These calculated values have been blurred a little, so none is exact.

The value we adopt for the approximate r²SCAN migration barrier for 3D percolation of vanadium diffusing interstitially in ZnO (triply positive, unpaired electrons: 2) (remark: In r2SCAN a form with the displaced host atom further from the guest, or the host further rearranged, lies up to 0.3 eV below the lowest compact form) is about 1.62 eV.
Method: approximate r²SCAN; property: migration barrier for 3D percolation; structure: Li migration by the interstitial mechanism in SiGe (F-43m, ordered zinc-blende, charge +1); value: 0.28 eV.
The table lists the approximate r²SCAN migration barrier Em in the [0 0 1] direction for Fe migration by the interstitial mechanism in Si3N4 (P63/m, β-phase, charge +1, unpaired electrons: 3) as about 0.23 eV.
Entry for indium diffusing interstitially in garnet Al5Y3O12 (triply positive): approximate HSE migration barrier for 3D percolation = 1.62 eV.
With the approximate r²SCAN functional, the energy barrier for migration within the (0 0 1) plane for chromium diffusing interstitially in bulk 2H-WSe2 (singly positive, unpaired electrons: 5) works out to 0.51 eV.
As for palladium diffusing interstitially in rutile GeO2 (net charge 0), the migration barrier Em in the [0 0 1] direction with approximate r²SCAN comes out at about 0.20 eV.
Approximate HSE puts the migration barrier for 3D percolation for diffusion of the C_Ge-V_Ge complex in Ge (doubly negative) at about 2.43 eV.
At the approximate r²SCAN level, the energy barrier for migration within the (0 0 1) plane for Fe migration by the interstitial mechanism in YOF (R-3m, rhombohedral, charge +1, unpaired electrons: 3) is about 2.5 eV.
The approximate r²SCAN number for the energy barrier for migration within the (0 0 1) plane of carbon diffusing interstitially in ordered zincblende In0.5Ga0.5As (doubly positive) is 0.9 eV.
Going by approximate HSE, the migration barrier for 3D percolation for Sn migration by the interstitial mechanism in GaP (F-43m, zinc-blende, charge 0) should be 1.0 eV.
Result for phosphorus diffusing interstitially in ZnO (net charge +5) (remark: r2SCAN's barrier changed by +0.45 eV from the smaller supercell to the larger, so it may not be converged in the cell's size; In r2SCAN another form that isn't compact lies up to 0.2 eV below the one that the barrier counts from), approximate r²SCAN level, migration barrier for 3D percolation: 2.32 eV.
The approximate r²SCAN result for the migration barrier for 3D percolation of Ta migration by the vacancy mechanism in Ti (P63/mmc, hcp, on Ti's site, paired with a vacancy of Ti) is 0.3 eV.
Approximate r²SCAN | boron diffusing interstitially in rocksalt TiC | migration barrier for 3D percolation | about 1.8 eV
